Learned estimates of DFT results for possibly hypothetical materials

Calculations on the (111) surface of InPtSe [P213] with ML-r²SCAN yield an adsorption energy of O by r2SCAN of 1.20 eV.

With ML-RPBE, we obtain for the (010) surface of CuGe2As3 [Imm2] an adsorption energy of O by RPBE of 1.05 eV.

With ML-RPBE, we obtain for the (01-11) surface of Pd2In2Te [P-3m1] an adsorption energy of H by RPBE of 0.27 eV.

Calculations on the (30-31) surface of Ba3Pd2Ag3 [P63/mmc] with an ML model of the study of adsorption in HSE06 (starting from r²SCAN's structures) yield an adsorption energy of HCOO by HSE06 of -2.97 eV.

With ML-RPBE, we obtain for the (001) surface of Ir5AuTe [P4/mmm] an adsorption energy of OOH by RPBE of 4.47 eV.

Calculations on the (110) surface of InSiSbO6 [P42nm] with ML-RPBE yield an adsorption energy of H by RPBE of -1.19 eV.

With ML-RPBE, we obtain for the (311) surface of Fr4Tl2Se3O12 [Fm-3m] an adsorption energy of OH by RPBE of 1.68 eV.

Calculations on the (001) surface of SrRu10Rh6 [C2/m] with ML-BEEF-vdW, on RPBE's structures yield an adsorption energy of S by BEEF-vdW of -1.80 eV.

With an ML model of the study of adsorption in HSE06+D4 (starting from r²SCAN's structures), we obtain for the (10-11) surface of MoBeGe [P-6m2] an adsorption energy of H by HSE06+D4 of -0.82 eV.

With an ML model of the study of adsorption in HSE06 (starting from r²SCAN's structures), we obtain for the (11-2) surface of Zn2W3O8 [C2/c] an adsorption energy of H by HSE06 of -0.10 eV.

Calculations on the (121) surface of Dy3Pd4In4 [Immm] with ML-BEEF-vdW, on RPBE's structures yield an adsorption energy of CO by BEEF-vdW of -0.95 eV.

With ML-RPBE, we obtain for the (110) surface of Co13In3 [Pm-3m] an adsorption energy of OH by RPBE of -0.20 eV.

Calculations on the (103) surface of MoPdAu [I4mm] with ML-RPBE yield an adsorption energy of CO by RPBE of -1.38 eV.

Calculations on the (121) surface of ScFe2B6 [Immm] with ML-RPBE yield an adsorption energy of OH by RPBE of -0.87 eV.

With an ML model of the study of adsorption in HSE06 (starting from r²SCAN's structures), we obtain for the (001) surface of La4PdIn3 [P4/mmm] an adsorption energy of H by HSE06 of -0.66 eV.

Calculations on the (201) surface of La2Pd2Te [P4/mbm] with ML-RPBE yield an adsorption energy of H by RPBE of -0.33 eV.

Calculations on the (0001) surface of Y2AlFe2F15 [R-3c] with an ML model of the study of adsorption in HSE06+D4 (starting from r²SCAN's structures) yield an adsorption energy of Cl by HSE06+D4 of 0.76 eV.

With ML-RPBE, we obtain for the (100) surface of Co8RhS8 [Fm-3m] an adsorption energy of S by RPBE of -0.34 eV.

Calculations on the (001) surface of TmNiPd [Imma] with ML-r²SCAN yield an adsorption energy of N by r2SCAN of -1.28 eV.

Calculations on the (211) surface of Sc3Ir2Ga [P4/mmm] with ML-r²SCAN yield an adsorption energy of H by r2SCAN of -1.00 eV.

With ML-r²SCAN, we obtain for the (11-20) surface of BiAs3Se6 [R3m] an adsorption energy of F by r2SCAN of 0.00 eV.

Calculations on the (010) surface of TaO(PO4) [Imm2] with an ML model of the study of adsorption in HSE06+D4 (starting from r²SCAN's structures) yield an adsorption energy of H by HSE06+D4 of 0.32 eV.

With ML-BEEF-vdW, on RPBE's structures, we obtain for the (100) surface of Co4GeZn [I-43d] an adsorption energy of H by BEEF-vdW of -0.36 eV.

Calculations on the (100) surface of NiSeO2 [P1] with ML-RPBE yield an adsorption energy of S by RPBE of 0.56 eV.

With ML-r²SCAN, we obtain for the (10-14) surface of BPaSe4 [R-3m] an adsorption energy of H2O by r2SCAN of -0.70 eV.

With ML-RPBE, we obtain for the (100) surface of VIn2 [P4/mmm] an adsorption energy of OOH by RPBE of 2.82 eV.

With ML-r²SCAN, we obtain for the (112) surface of CuPt7Sn8Te8 [P1] an adsorption energy of H by r2SCAN of -0.31 eV.

With an ML model of the study of adsorption in HSE06+D4 (starting from r²SCAN's structures), we obtain for the (100) surface of ordered CsFeSn0.125Si1.875O6 [P1] an adsorption energy of O by HSE06+D4 of 3.18 eV.

With an ML model of the study of adsorption in HSE06 (starting from r²SCAN's structures), we obtain for the (010) surface of YSc11Al [C2/m] an adsorption energy of Cl by HSE06 of -3.26 eV.

With ML-r²SCAN, we obtain for the (001) surface of BaBe2As2 [I4/mmm] an adsorption energy of HCOO by r2SCAN of -2.39 eV.

With ML-RPBE, we obtain for the (001) surface of GdTa2Cu [Pmma] an adsorption energy of H by RPBE of -0.45 eV.

Calculations on the (20-1) surface of Y2RhSi2 [C2/m] with ML-r²SCAN yield an adsorption energy of NH3 by r2SCAN of -0.90 eV.